Rough figures, taken from calculations and perturbed at random

## SiGe, ordered as zinc blende (the real alloy is random), interstitially diffusing Pd in charge state 0
approximate r2SCAN results
migration energy (in all three dimensions): 0.22 eV

## SnO2 [P42/mnm], He migration by the interstitial mechanism, rutile, charge 0
approximate r2SCAN results
migration barrier (along [0 0 1]): 0 eV